All results below come from a machine-learned surrogate that estimates what the named method would give; none is a calculation or measurement. Some random noise has been added.

Method: surrogate HSE; property: binding energy Eb (neutral pair from neutral constituents, positive means attraction); structure: a complex of Mo at an interstitial site and Pd at an interstitial site (Mo_i–Pd_i) in silicon; value: 1.1 eV.
The entry for an interface between Er$_5$Si$_3$ and Si(100) containing Ga on the Si sublattice (remark: an idealized interface) records the surrogate r²SCAN interfacial segregation energy (energy at the preferred interface site, taking the semiconductor interior as zero) as about -0.7 eV.
For a complex of Na substituting for Si and In substituting for Ge in zinc-blende SiGe (an ordered alloy), the surrogate HSE binding energy E_b (neutral defects, positive means attraction) is about 1.3 eV.
In surrogate HSE, the binding energy (positive if they attract) (between neutral defects) associated with Sb on O's site next to Si on Ge's site in rutile GeO2 (P42/mnm) is -0.8 eV.
Surrogate r²SCAN puts the best-site segregation energy for one Pt atom in an interstitial position at an interface site in the TiB/Si(100) stack (remark: an idealized interface) at -3.0 eV.
When a Se dopant on a Si site neighboring a Sc dopant on a Ge site in zinc blende Si0.5Ge0.5 (ordered alloy) is treated with surrogate HSE, the E_bind (> 0 is attractive) for neutral defects is 2.41 eV.
What does surrogate r²SCAN give for the best-site segregation energy of a single Sb atom replacing Si at the interface of Si(110) with an overlayer of SrGe (remark: an idealized interface)? -1.92 eV.
[surrogate r2SCAN+rVV10] The relaxed separation energy per unit area for Ru(0001)/BaO-terminated BaZrO$_3$(001) with 0.35 ML of Cr between film and substrate (remark: this method failed a lab check: a work of adhesion's change between two substrates) is 2.3 J m⁻².
If surrogate HSE is used for the Fe interstitial held at a monovacancy with four C substituted in its first shell in diamond cubic silicon (Fd$\bar{3}$m) (remark: all defects neutral), the resulting interstitial-to-cluster binding energy is 1.3 eV.
The surrogate HSE prediction for the binding energy (positive if they attract) (between neutral defects) of a complex of the Sc vacancy and an Au substitutional on Sc in cubic Sc<sub>2</sub>O<sub>3</sub> (No. 206) is 1.2 eV.
We report the surrogate HSE binding energy of the complex (neutral defects, positive means attraction) for a nearest-neighbor H_i–V_Cu pair in cuprite (Cu2O) as 3.1 eV.
With surrogate HSE, the binding energy (neutral pair from neutral constituents, positive = bound) for interstitial Au next to interstitial Fe in diamond-cubic Ge (Fd-3m) is 0.93 eV.
